Surrogate-model predictions

At the surrogate r2SCAN+rVV10 level, Pt(111) on Ti-ended Ti2SnC(0001) (211 MAX structure) (remark: this method has passed no lab check, and failed one on pairs that react) shows a W_sep of 6.09 J/m2.

At the surrogate r2SCAN+rVV10 level, I4/mcm Nb5Ge3(101) on I4/mmm ZrH2(101) shows a W_sep of 2.58 J/m2.

At the surrogate r2SCAN+rVV10 level, full-Heusler Co2FeAl(110) with a tetragonal ZrH2(112) overlayer shows a W_sep of 2.76 J/m2.

According to surrogate r2SCAN+rVV10, trirutile ZnSb2O6(100) with a hexagonal Tc(0001) overlayer (remark: this method failed a lab check: work of separation) has a W_sep of 3.11 J/m2.

At the surrogate r2SCAN+rVV10 level, cubic YZn(111) with a cubic Laves phase MgCu2(111) overlayer shows a W_sep of 3.32 J/m2.

According to surrogate r2SCAN+rVV10, NaCl-type LiI(100) with a Pu2C3-type Y2C3(100) overlayer (remark: this method failed a lab check: work of separation) has a W_sep of 0.73 J/m2.

At the surrogate r2SCAN+rVV10 level, R-3m RbLuSe2(10-14) on P-62m SrAs(10-10) shows a W_sep of 0.63 J/m2.

At the surrogate r2SCAN+rVV10 level, Cc Cu2SnS3(010) on Cc Cu2SiSe3(010) shows a W_sep of 1.25 J/m2.

At the surrogate r2SCAN+rVV10 level, orthorhombic MgTe2O5(010) with a rhombohedral KErS2(0001) overlayer shows a W_sep of 0.43 J/m2.

According to surrogate r2SCAN+rVV10, W(110)/O-terminated PdCoO2(0001) (remark: this method has passed no lab check, and failed one on pairs that react) has a W_sep of 4.35 J/m2.

At the surrogate r2SCAN+rVV10 level, cubic Mo3Si(100) with a cubic RuAl(100) overlayer shows a W_sep of 6.01 J/m2.

At the surrogate r2SCAN+rVV10 level, P63/mcm Y5Ge3(10-10) on Im-3m Na(100) shows a W_sep of 0.84 J/m2.

At the surrogate r2SCAN+rVV10 level, cubic CdTe(100) with an orthorhombic NiSi(011) overlayer (remark: this method failed a lab check: work of separation) shows a W_sep of 0.81 J/m2.

According to surrogate r2SCAN+rVV10, rhombohedral BaTiO3(11-20) with an orthorhombic BaMgF4(010) overlayer has a W_sep of 0.96 J/m2.

According to surrogate r2SCAN+rVV10, cubic InAs(100) with a body-centered cubic V(100) overlayer (remark: this method failed a lab check: work of separation) has a W_sep of 3.4 J/m2.

At the surrogate r2SCAN+rVV10 level, R-3m PdCoO2(01-12) on P-62m SrAs(10-10) (remark: this method failed a lab check: work of separation) shows a W_sep of 1.78 J/m2.